Surrogate-model predictions for materials that may not exist.

ML-r²SCAN with spin–orbit coupling run on GaNaSiS4 (I-4) finished: valence-band spin splitting = 4.0 meV
ML-r²SCAN run on VCuNaO4 (Imma) finished: slope of ln(magnetic moment) vs. ln(volume) = 0.0
ML-r²SCAN run on YbCo2 (P63/mmc) finished: percentage of solar radiation absorbed by an opaque slab = 37 %
ML-r²SCAN+rVV10 run on C10H5TeO3 (P-1) finished: estimated min. direct gap (incl. SOC) = 1.6 eV
ML-r²SCAN+rVV10 run on ordered Sr0.8Ca1.2CdI2O2 (P-1) finished: estimated min. direct gap = 3.0 eV
ML-r²SCAN run on Ga14Y15Ca (P-6m2) finished: smallest principal value of unscreened ħω_p = 1.5 eV
ML-r²SCAN run on SrFe8 (I4/mmm) finished: mean ε2 over 800–2500 nm (interband only, no Drude term) = 35
ML-r²SCAN+rVV10 run on Bi2ReLa6 (Fm-3m) finished: position of the lowest plasmon resonance = 11 eV
ML-r²SCAN run on AlZr4C2P (P-6m2) finished: minimum plasma frequency = 1.7 eV
ML-r²SCAN+rVV10 run on ZnCuF7 (P21/c) finished: m_h* (DOS) = 8 m_e
ML-r²SCAN+rVV10 run on Gd3Sc2HfAs6 (C2/m) finished: position of the lowest plasmon resonance = 15 eV
ML-r²SCAN run on LaMgZr2 (P4mm) finished: Im ε_inter at ħω = 2 eV = 22